Surrogate-model predictions

α-W (110) deposited on lorándite TlAsS2 (001) by ML-estimated r2SCAN+rVV10 (remark: this method failed a lab check: work of separation) → ideal work of separation 2.58 J/m2
P63/mmc Cd(0001) on Fm-3m Au(111) by ML-estimated r2SCAN+rVV10 → ideal work of separation 1.78 J/m2
hexagonal NbSe2 (0001) deposited on cubic YIr2 (111) by ML-estimated r2SCAN+rVV10 → ideal work of separation 2.39 J/m2
face-centered cubic Pt (111) deposited on tetragonal Ta2B (101) by ML-estimated r2SCAN+rVV10 → ideal work of separation 5.7 J/m2
cubic LaRu2 (111) deposited on orthorhombic SrSi6N8 (010) by ML-estimated r2SCAN+rVV10 (remark: this method failed a lab check: work of separation) → ideal work of separation 2.18 J/m2
cubic HfC (100) deposited on orthorhombic RuB2 (001) by ML-estimated r2SCAN+rVV10 → ideal work of separation 2.54 J/m2
monoclinic Ir4Si5 (001) deposited on cubic perovskite KMgH3 (110) by ML-estimated r2SCAN+rVV10 (remark: this method failed a lab check: work of separation) → ideal work of separation 1.51 J/m2
tetragonal Pd4S (100) deposited on hexagonal InGaO3 (0001) by ML-estimated r2SCAN+rVV10 (remark: this method failed a lab check: work of separation) → ideal work of separation 1.5 J/m2